Surrogate-model predictions

compound; method; remark; result
Ba3In2O6(001) with a TaMoN(001) overlayer; ML-estimated r²SCAN+rVV10; this method failed a lab check: work of separation; work of separation per unit area 1.56 J m-2
Mg2Si(110) with a TaRu(101) overlayer; ML-estimated r²SCAN+rVV10; this method failed a lab check: work of separation; work of separation per unit area 3.15 J m-2
Pm-3m ScRh3(100) on Fm-3m CaF2(111); ML-estimated r²SCAN+rVV10; this method failed a lab check: work of separation; work of separation per unit area 0.69 J m-2
HfC(100) with a SrMg(100) overlayer; ML-estimated r²SCAN+rVV10; -; work of separation per unit area 1.69 J m-2
Ba2SnO4(001) with a KYS2(0001) overlayer; ML-estimated r²SCAN+rVV10; -; work of separation per unit area 0.4 J m-2
Bi(0001)–quartz-type SiO2(0001) interface; ML-estimated r²SCAN+rVV10; this method failed a lab check: a work of adhesion's change between two substrates; interface separation energy 0.22 J m-2
MgI2(0001) with a Cs2PbCl6(111) overlayer; ML-estimated r²SCAN+rVV10; -; work of separation per unit area 0.19 J m-2
BaCu4S3(010) with a WB2(0001) overlayer; ML-estimated r²SCAN+rVV10; this method failed a lab check: work of separation; work of separation per unit area 0.69 J m-2